A fitted model's guesses for possibly hypothetical materials (not simulated directly)

Q: What does ML-r²SCAN+U give for orthorhombic V4CdO10 (space group #25)?
A: The zero point energy is 74 meV/atom.